{"compound": "Au3Pd2", "space_group": "Cmmm, orthorhombic", "method": "ML-r²SCAN", "ε_2 at 1.25 eV excluding the intraband (Drude) term": 24}